Surrogate-model predictions

{"compound": "Fm-3m ZrB12(100) on C2/c Ta6S(10-1)", "method": "ML-r2SCAN+rVV10", "work of separation W_sep [J m⁻²]": 4.36}